To the reader: each result here is what a machine-learned model estimates the named functional would give, not a calculation or measurement. Some random noise has been added.

In ML-estimated r2SCAN+rVV10, the relaxed interfacial work of separation associated with B-terminated TaB$_{2}$ (0001) coated with Cu (001), with 11.4 atoms/nm² of titanium at the boundary (remark: this method has passed no lab check, and failed one on pairs that react) is about 4.5 J/m².
The entry for the interface between Ca (001) and ReB$_{2}$ (11$\bar{2}$0) containing 4.5 fluorine atoms per square nanometre (remark: this method has passed no lab check, and failed one on pairs that react) records the ML-estimated r2SCAN+rVV10 relaxed adhesion energy (work per area to split the interface, minimized over which surface keeps the impurity) as 3.0 J/m².
Turning to the Zn_Si–Sc_Si center in silicon, the ML-estimated HSE06 binding energy (positive if they attract) (between neutral defects) amounts to about 2.0 eV.
The association energy for neutral defects (positive if bound) for a complex of an interstitial zirconium atom and an interstitial ruthenium atom in B4 zinc oxide, according to ML-estimated HSE06, is 1.6 eV.
Within ML-estimated r2SCAN+rVV10, the relaxed separation work (lower of the values for leaving the impurity on the film or on the substrate) for the W (110)/LaAlO$_{3}$ (10$\bar{1}$4) junction incorporating 9.9 atoms of aluminum per square nanometre (remark: this method failed a lab check: a work of adhesion's change between two substrates) comes to 2.06 J/m².
The ML-estimated HSE06 functional places the complex binding energy (neutral defects, positive means attraction) for the V$_{\mathrm{Zn}}$–Mo$_{\mathrm{Zn}}$ pair in zinc-blende ZnTe at 2.49 eV.
At the ML-estimated r²SCAN level, the interfacial segregation energy (energy at the preferred interface site, taking the semiconductor interior as zero) for K (bcc) on Si (100) with a substitutional aluminum atom at the interface (remark: an idealized interface) is -1.09 eV.
Within the ML-estimated r²SCAN approximation, the interface segregation energy (lowest-energy interface site minus semiconductor bulk site) for gallium on a host lattice site at the interface between LaGe (relaxed from COD 7222537) and Si (100) (remark: an idealized interface) takes the value -1.07 eV.
Going by ML-estimated HSE06, the interstitial binding energy (relative to the existing neutral cluster and a distant neutral interstitial, positive if bound) for the dopant-decorated vacancy Ge3V in diamond cubic Si (Fd-3m) after capturing an interstitial palladium atom should be about 3.79 eV.
In the ML-estimated r2SCAN+rVV10 description of Hf-terminated SrHfO$_{3}$ (101) coated with Mo (110), with oxygen at 0.89 monolayer coverage at the boundary (remark: this method failed a lab check: a work of adhesion's change between two substrates), the separation energy per unit area (after relaxation, impurity kept on the side that minimizes the energy) is about 1.29 J/m².
Going by ML-estimated r2SCAN+rVV10, the relaxed work of separation for Os (0001) in contact with ZnO (10$\bar{1}$0) across an interface containing a sheet density of 9.9e14 oxygen atoms per cm² (remark: this method failed a lab check: a work of adhesion's change between two substrates) should be 0.67 J/m².
The ML-estimated r2SCAN+rVV10 work of separation for CuAu (101) on WSi$_{2}$ (101) with boron at an areal density of 12.0 nm^-2 trapped beneath the film (remark: this method has passed no lab check, and failed one on pairs that react) is 2.3 J/m².
The ML-estimated r²SCAN data give the dopant segregation energy (positive if the dopant prefers the semiconductor interior to every interface site) for VCoSi on Si (111) with one molybdenum atom in an interstitial position at the interface (remark: an idealized interface) as about -2.3 eV.
The short answer is that the ML-estimated r²SCAN separation energy per unit area (after relaxation, impurity kept on the side that minimizes the energy) for the Bi (0001)/NiGe (011) interface after the addition of 1.50 ML of oxygen (remark: not checked against measurements) is about 0.80 J/m².
In this work, the binding energy (positive if they attract) (between neutral defects) for zirconium on a lattice site paired with interstitial silver (Zr_Ge–Ag_i) in α-Ge at the ML-estimated HSE06 level is 2.6 eV.
The film-substrate work of separation (including relaxation, with the impurity remaining on the surface where it is more stable) obtained with ML-estimated r2SCAN+rVV10 for Pt (111) deposited over boron at 3.5 atoms per nm² on InTaO$_{4}$ ($\bar{1}$11) (remark: this method failed a lab check: a work of adhesion's change between two substrates) is 1.6 J/m².
The predicted binding energy (positive if they attract) (between neutral defects) for the vacancy–Ti complex (VN–TiB) in h-boron nitride, using ML-estimated HSE06, is about 3.0 eV.
